Estimated by a model fitted to DFT

| Formula | Theory | Work of separation [J/m²] |
|---|---|---|
| C15 YRh2 (111) with an orthorhombic BaPd (010) overlayer | ML-estimated r2SCAN+rVV10 | 1.8 |